Machine-learning estimates, not calculations

{"compound": "zinc-blende AlAs", "space_group": "F-43m", "system": "Nb on Al's site next to interstitial Cu", "method": "estimated HSE06 hybrid DFT", "binding energy of the complex ((Nb_Al–Cu_i)^{-1} formed from Nb_Al^{0} + Cu_i^{-1}, > 0 is attractive) [eV]": 0.67}
{"compound": "GaN (gallium mononitride)", "system": "Lu–Li complex (Lu_Ga–Li_Ga)", "method": "estimated HSE06 hybrid DFT", "binding energy of the complex ((Li_Ga–Lu_Ga)^{-2} formed from Li_Ga^{-2} + Lu_Ga^{0}, > 0 is attractive) [eV]": 0.16}
{"compound": "2H-tungsten(IV) selenide", "system": "Ga–Ca complex (Ga_Se–Ca_W)", "method": "surrogate HSE06 hybrid DFT", "binding energy of the complex ((Ca_W–Ga_Se)^{0} formed from Ca_W^{0} + Ga_Se^{0}, > 0 is attractive) [eV]": 1.25}
{"compound": "AlN (aluminium nitride)", "system": "Sn–Ca complex (Sn_Al–Ca_Al)", "method": "surrogate HSE06 hybrid DFT", "binding energy of the complex ((Ca_Al–Sn_Al)^{0} formed from Ca_Al^{-1} + Sn_Al^{+1}, > 0 is attractive) [eV]": 0.53}